Estimates for ideal, clean interfaces

ML-predicted r²SCAN+rVV10 run on I4/mmm HfH2 (112) with an I4/mcm Mo5Si3 (100) overlayer finished: work of separation = 3.36 J/m²
ML-predicted r²SCAN+rVV10 run on Pnma Ir2Si (001) with a Fm-3m TiN (100) overlayer finished: work of separation = 2.35 J/m²
ML-predicted r²SCAN+rVV10 run on P63/mmc Tm (10-10) with a Pnma NiGe (001) overlayer finished: work of separation = 3.85 J/m²
ML-predicted r²SCAN+rVV10 run on Cmcm NbB(001) on Fm-3m HoTe(100) finished: work of separation = 2.27 J/m²
ML-predicted r²SCAN+rVV10 run on Fm-3m HfO2(111) on P-3m1 La2O3(01-11) finished: work of separation = 1.04 J/m²
ML-predicted r²SCAN+rVV10 run on Pbcn BiVO4 (001) with an I41/a CaZnF4 (101) overlayer finished: work of separation = 0.92 J/m²
ML-predicted r²SCAN+rVV10 run on Pa-3 PdAs2(111) on Fm-3m Al(111) finished: work of separation = 2.25 J/m²
ML-predicted r²SCAN+rVV10 run on Fm-3m Co2FeAl (100) with a P63/mmc Co (10-10) overlayer finished: work of separation = 4.45 J/m²